ML-r2SCAN+U+rVV10 shifted to the HSE06 gap gives FeNb2F12 (space group P-1, triclinic) a birefringence in the long-wavelength limit of 0.03.

ML-r2SCAN shifted to the HSE06 gap gives Ge3Se5F2 (space group P21, monoclinic) a birefringence in the long-wavelength limit of 0.19.

ML-r2SCAN shifted to the HSE06 gap gives Mg4SnGe (space group P4/mmm) a birefringence in the long-wavelength limit of 0.025.

ML-r2SCAN+rVV10 shifted to the HSE06 gap gives Dy(SeH)2Br (space group R-3m) a birefringence in the long-wavelength limit of 0.10.

ML-r2SCAN+rVV10 shifted to the HSE06 gap gives Zn2MoO4 (space group C2/c, monoclinic) a birefringence in the long-wavelength limit of 0.4.

ML-r2SCAN shifted to the HSE06 gap gives CdTeO3 (space group Pmmm) a birefringence in the long-wavelength limit of 0.11.

ML-r2SCAN shifted to the HSE06 gap predicts that LiHgScCl6 (space group P-31c, trigonal) has a birefringence in the long-wavelength limit of 0.016.

ML-r2SCAN+rVV10 shifted to the HSE06 gap gives CsAgGeOSe2 (space group C2/m, monoclinic) a birefringence in the long-wavelength limit of 0.21.

ML-r2SCAN+rVV10 shifted to the HSE06 gap gives AgIn5S8 (space group P-42m) a birefringence in the long-wavelength limit of 0.04.

ML-r2SCAN+U shifted to the HSE06 gap gives Ac2MnCrO6 (space group P21/c, monoclinic) a birefringence in the long-wavelength limit of 0.06.

ML-r2SCAN+rVV10 shifted to the HSE06 gap predicts that KLiInCl5 (space group C2/c) has a birefringence in the long-wavelength limit of 0.016.

ML-r2SCAN+U shifted to the HSE06 gap predicts that Mg5O6 (space group C2/m, monoclinic) has a birefringence in the long-wavelength limit of 0.04.

ML-r2SCAN+rVV10 shifted to the HSE06 gap gives Si34H20CaS8 (space group P21) a birefringence in the long-wavelength limit of 0.12.

ML-r2SCAN shifted to the HSE06 gap gives Be3Al2F12 (space group R32) a birefringence in the long-wavelength limit of 0.0022.

ML-r2SCAN+rVV10 shifted to the HSE06 gap predicts that AgB13PH12SN3 (space group P-1, triclinic) has a birefringence in the long-wavelength limit of 0.14.

ML-r2SCAN+rVV10 shifted to the HSE06 gap predicts that Se5H7FO4 (space group P31, trigonal) has a birefringence in the long-wavelength limit of 0.12.